{"formula": "HgMgGe2Sb4", "sg": "I-4", "xc": "ML-r2SCAN+rVV10", "average lattice thermal conductivity κL at 300 K without isotope scattering (Boltzmann transport equation, r2SCAN) [W/m-K]": 2.27}
{"formula": "BaGeAs2", "sg": "#122", "case": "temperature: 300", "xc": "ML-r2SCAN+rVV10", "average lattice thermal conductivity κL at 300 K without isotope scattering (Boltzmann transport equation, r2SCAN) [W/m-K]": 0.84}
{"formula": "Tb3PoSb3Te2O18", "sg": "#1", "case": "at T = 300 K", "xc": "ML-r2SCAN+U", "isotopically pure lattice thermal conductivity [W/m-K]": 3.04}
{"formula": "S3P7", "sg": "#19", "case": "at T = 300 K", "xc": "ML-r2SCAN", "isotopically pure lattice thermal conductivity [W/m-K]": 1.53}
{"formula": "La3SbO6", "sg": "P-1", "case": "at 300 K", "xc": "ML-r2SCAN", "isotopically pure lattice thermal conductivity [W/m-K]": 2.47}
{"formula": "Tb2O3", "sg": "#167", "case": "temperature: 300", "xc": "ML-r2SCAN", "average lattice thermal conductivity κL at 300 K without isotope scattering (Boltzmann transport equation, r2SCAN) [W/m-K]": 12.8}
{"formula": "KScO2", "sg": "#194", "xc": "ML-r2SCAN", "average lattice thermal conductivity κL at 300 K without isotope scattering (Boltzmann transport equation, r2SCAN) [W/m-K]": 10.8}
{"formula": "La3Ag3Sb4", "sg": "#2", "xc": "ML-r2SCAN+rVV10", "average lattice thermal conductivity κL at 300 K without isotope scattering (Boltzmann transport equation, r2SCAN) [W/m-K]": 1.44}
{"formula": "YCuSe2", "sg": "P21/c", "case": "at 300 K", "xc": "ML-r2SCAN", "isotopically pure lattice thermal conductivity [W/m-K]": 1.37}
{"formula": "BaAu2GeSe4", "sg": "I222", "xc": "ML-r2SCAN+rVV10", "average lattice thermal conductivity κL at 300 K without isotope scattering (Boltzmann transport equation, r2SCAN) [W/m-K]": 0.94}
{"formula": "ZnSc2S4", "sg": "#74", "case": "temperature: 300", "xc": "ML-r2SCAN+rVV10", "average lattice thermal conductivity κL at 300 K without isotope scattering (Boltzmann transport equation, r2SCAN) [W/m-K]": 6.6}
{"formula": "CaSe2", "sg": "#14", "xc": "ML-r2SCAN+rVV10", "average lattice thermal conductivity κL at 300 K without isotope scattering (Boltzmann transport equation, r2SCAN) [W/m-K]": 2.10}